Machine-learning estimates for possibly hypothetical materials.

When amorphous Sn16Se84 is calculated with ML-r2SCAN+rVV10 (remark: a learned potential made the glass), the energy of formation is -0.1 eV per atom.
We ran ML-r2SCAN+rVV10 on non-crystalline N₅₇H₂₇Si₁₃O₃ (2.405 g/cc) (remark: a learned potential made the glass) and found that its energy of formation is -0.6 eV per atom.
When non-crystalline Al₂O₃-SiO₂-La₂O₃ (molar ratio 41.5:51.9:6.7) is calculated with ML-r2SCAN+rVV10 (remark: a learned potential made the glass), the energy of formation is -3.2 eV per atom.
When non-crystalline Sb₃₇Ag₃₆Te₂₇ is calculated with ML-r2SCAN+rVV10 (remark: a learned potential made the glass), the energy of formation is 0.1 eV per atom.
When non-crystalline B₄₈H₄Si₄₈ (2.071 g/cc) is calculated with ML-r2SCAN+rVV10 (remark: a learned potential made the glass), the energy of formation is 0.3 eV per atom.
We ran ML-r2SCAN+rVV10 on non-crystalline ZnO-WO₃-Ga₂O₃ (molar ratio 68.1:23.8:8.1) (remark: a learned potential made the glass) and found that its energy of formation is -1.9 eV per atom.
We ran ML-r2SCAN+rVV10 on non-crystalline Hf₀.₅₃Al₀.₄₇O₁.₄₂N₀.₂₃ (remark: a learned potential made the glass) and found that its energy of formation is -3.2 eV per atom.
We ran ML-r2SCAN+rVV10 on non-crystalline Ir₅₂H₄₃C₅ (1.928 g/cc) (remark: a learned potential made the glass) and found that its energy of formation is 0.1 eV per atom.